Estimates for ideal, clean interfaces

1. PdTe(10-11) [P6<sub>3</sub>/mmc] on a Ta(110) [Im-3m] substrate: ML-predicted r2SCAN+rVV10 interface separation energy 3.1 J m-2
2. Fm-3m Ir(100) on P-3m1 Nd2O3(01-11): ML-predicted r2SCAN+rVV10 (remark: this method failed a lab check: work of separation) interface separation energy 1.9 J m-2
3. InBi(001) [P4/nmm] on a Pt(111) [Fm-3m] substrate: ML-predicted r2SCAN+rVV10 interface separation energy 1.7 J m-2
4. Pnma Sr3SiO(100) on Pnma ScAlO3(100): ML-predicted r2SCAN+rVV10 interface separation energy 1.2 J m-2
5. CoAl(110) [Pm-3m] on a Bi<sub>2</sub>GeO<sub>5</sub>(100) [Cmc2<sub>1</sub>] substrate: ML-predicted r2SCAN+rVV10 (remark: this method failed a lab check: work of separation) interface separation energy 2 J m-2
6. Pb(111) on ReB2(11−20) (rhenium diboride structure): ML-predicted r2SCAN+rVV10 (remark: this method has passed no lab check, and failed one on pairs that react) work of interfacial separation per unit area 2.1 J m-2
7. LaNi<sub>2</sub>(110) [Fd-3m] on a V<sub>2</sub>AlC(0001) [P6<sub>3</sub>/mmc] substrate: ML-predicted r2SCAN+rVV10 interface separation energy 3.8 J m-2
8. PtCoO<sub>2</sub>(0001) [R-3m] on a W(110) [Pm-3n] substrate: ML-predicted r2SCAN+rVV10 interface separation energy 7 J m-2
9. Pnma SnS(100) on R-3m Sr2NBr(10-14): ML-predicted r2SCAN+rVV10 interface separation energy 0.8 J m-2
10. RhSi(100) [P2<sub>1</sub>3] on a GaN(100) [F-43m] substrate: ML-predicted r2SCAN+rVV10 (remark: this method failed a lab check: work of separation) interface separation energy 4 J m-2
11. VTc(111) [Pm-3m] on a Nb<sub>3</sub>Te<sub>4</sub>(10-10) [P6<sub>3</sub>/m] substrate: ML-predicted r2SCAN+rVV10 interface separation energy 3 J m-2
12. Tl(10-11) [P6<sub>3</sub>/mmc] on a Mg<sub>3</sub>Sb<sub>2</sub>(10-11) [P-3m1] substrate: ML-predicted r2SCAN+rVV10 (remark: this method failed a lab check: work of separation) interface separation energy 0.6 J m-2
13. Pm-3n Mo3Ga(110) on F-43m TaRuSb(110): ML-predicted r2SCAN+rVV10 (remark: this method failed a lab check: work of separation) interface separation energy 3.8 J m-2
14. Zr<sub>5</sub>Si<sub>3</sub>(10-10) [P6<sub>3</sub>/mcm] on a LaRh(010) [Cmcm] substrate: ML-predicted r2SCAN+rVV10 interface separation energy 2.4 J m-2
15. HfB<sub>2</sub>(10-11) [P6/mmm] on a RuAl(100) [Pm-3m] substrate: ML-predicted r2SCAN+rVV10 interface separation energy 5.9 J m-2
16. Im-3m Na(110) on P42/n Nb3Si(100): ML-predicted r2SCAN+rVV10 interface separation energy 1.2 J m-2
17. Nb<sub>4</sub>N<sub>5</sub>(100) [I4/m] on a TbAsO<sub>4</sub>(100) [I4<sub>1</sub>/amd] substrate: ML-predicted r2SCAN+rVV10 (remark: this method failed a lab check: work of separation) interface separation energy 1.6 J m-2
18. Ni<sub>2</sub>Ge(100) [Pnma] on an AuSn(0001) [P6<sub>3</sub>/mmc] substrate: ML-predicted r2SCAN+rVV10 interface separation energy 2.3 J m-2
19. AgMg(110) on Ta2C(0001) (anti-CdI2 structure): ML-predicted r2SCAN+rVV10 (remark: this method has passed no lab check, and failed one on pairs that react) work of interfacial separation per unit area 3.3 J m-2
20. C(110) [Fd-3m] on a Ba<sub>2</sub>ZrO<sub>4</sub>(110) [I4/mmm] substrate: ML-predicted r2SCAN+rVV10 interface separation energy 1.5 J m-2
21. Bi(0001) on KBr(001) (rock salt structure): ML-predicted r2SCAN+rVV10 (remark: this method failed a lab check: a work of adhesion's change between two substrates) work of interfacial separation per unit area 0.2 J m-2
22. MoP(0001) [P-6m2] on a LaOF(100) [P4/nmm] substrate: ML-predicted r2SCAN+rVV10 (remark: this method failed a lab check: work of separation) interface separation energy 1.4 J m-2
23. PdGa(111) [P2<sub>1</sub>3] on a Pt<sub>3</sub>Te<sub>4</sub>(0001) [R-3m] substrate: ML-predicted r2SCAN+rVV10 interface separation energy 1.7 J m-2
24. P4132 Nb3Al2C(100) on P-3m1 SrMg2N2(10-11): ML-predicted r2SCAN+rVV10 (remark: this method failed a lab check: work of separation) interface separation energy 1.9 J m-2